# A fitted model's guesses for materials that may not exist

Ba3 Zn2 in P4/mbm / ML-r2SCAN / volume-normalized absorption cross section of a small nanosphere in water (700–1350 nm) 6.42 μm²/μm³
Ca1 Co1 Ge2 in Cmcm / ML-r2SCAN / elastic modulus c12 44 GPa